Machine-learning estimates for possibly hypothetical materials (not simulated directly).

| compound | space group | system | method | remark | result |
|---|---|---|---|---|---|
| Cu2WSeS3 | P4_1 | N-on-Se substitution (N(Se)) | ML-r²SCAN+rVV10 with HSE06 band edges | further charges may be stable | (0/-) thermodynamic transition level above the valence band edge 0.78 eV |
| Ba4Ga2O7 | P21/c | K on Ba's site | ML-r²SCAN with HSE06 band edges | further charges may be stable | (0/-) thermodynamic transition level above the valence band edge 1.05 eV |
| junction between Al0.1875Ga0.8125As and GaAs0.25P0.75, strained to GaP (110) | - | - | ML-HSE06 + spin-orbit coupling | this method failed a lab check | CBO (GaAs0.25P0.75 relative to Al0.1875Ga0.8125As) 0.23 eV |
| Sc4N2Te2S(201) surface | C2/m | from the bulk band edges | ML-DFT (r2SCAN) | - | ionization potential (IP) 4.81 eV |
| SrSn0.75Ge0.25O3/Ba0.5Pb0.5Zr0.5Ge0.5O3 on SrZr0.75Ge0.25O3(001) | - | - | an ML model of a dielectric-dependent hybrid + spin-orbit coupling | this method failed a lab check | CBO (Ba0.5Pb0.5Zr0.5Ge0.5O3 relative to SrSn0.75Ge0.25O3) 1.63 eV |
| interface between AgMg(110) and rhombohedral trifluoride-structured AlF3(11−20) | - | - | ML-r²SCAN+rVV10 | this method failed a lab check | work of separation W_sep 0.48 J/m² |
| Nb5Se4(100)/KDyS2(10-11) | - | - | ML-r²SCAN+rVV10 | this method failed a lab check | work of separation W_sep 0.41 J/m² |
| amorphous Si48H52 at 1.882 g/cm³ | - | - | ML-r²SCAN+rVV10 | a learned potential made the glass | elastic modulus (E) 54 GPa |
| Ba3La2Cu2PtO10 | C2/m | neutral Ba vacancy, Ba-rich | ML-DFT (r2SCAN) | - | formation enthalpy 7.11 eV |
| GeRu2 | I4/mmm | - | ML-DFT (r2SCAN) | - | formation energy 0.05 eV/atom |
| Hf2TiAgC | P4/mmm | - | ML-DFT (r2SCAN) | without LO-TO splitting | highest-frequency Γ mode without LO–TO splitting 583 cm^-1 |
| BaZrO3/Ba0.5Ca0.5Zr0.25Hf0.75O3 on SrTiO3(001) | - | - | an ML model of a dielectric-dependent hybrid + spin-orbit coupling | this method failed a lab check | VBO (BaZrO3 relative to Ba0.5Ca0.5Zr0.25Hf0.75O3) 0.13 eV |
| Zr5MnBi3 | P63/mcm | - | ML-r²SCAN+rVV10 | - | predicted electronic band gap 0.00 eV |
| amorphous Ta38Sr30Hf25Si7 oxide | - | - | ML-r²SCAN+rVV10 | a learned potential made the glass | mass per unit volume 6.88 g cm⁻³ |
| NaLa(SeO4)2 | R3m | La_Na + Na_La antisite pair, charge: 0 | ML-DFT (r2SCAN) | - | formation energy of a close antisite pair 1.10 eV |
| Nb2Se3 homobilayer | - | - | ML-r²SCAN+rVV10 | this method failed a lab check | ideal work of separation 0.373 J/m² |
| WFe2Sb3 | P-3m1 | (11-21) surface | ML-DFT (r2SCAN) | - | work function Φ 4.53 eV |
| amorphous Ni65N27Ti8 | - | - | ML-DFT (r2SCAN) | a learned potential made the glass; the modulus is about 15% above a fully relaxed glass's | elastic modulus (E) 128 GPa |
| SeOF2 (seleninyl difluoride) | P2_1/c | (010) surface | ML-r²SCAN+rVV10 | - | surface energy σ 0.20 J/m² |
| K2SnS3 (potassium trithiostannate) | P-1 | - | ML-r²SCAN+rVV10 | - | effective mass of electrons 0.51 m0 |
| amorphous Sb16S10Ge8Se66 | - | - | ML-r²SCAN+D3 | a learned potential made the glass | predicted electronic band gap ignoring tail states 1.42 eV |
| H40C20N6O9 | P21 | - | ML-r²SCAN+rVV10 | - | effective mass of electrons 17.2 m0 |
| NaRhO2(0001)/cubic SrSnO3(110) interface, fit 2 | - | - | ML-r²SCAN+rVV10 with HSE06 band edges | - | VBO (NaRhO2 relative to SrSnO3) 2.24 eV |
| Ti7B18 | P6/mmm | - | ML-DFT (r2SCAN) | - | shear modulus G 234 GPa |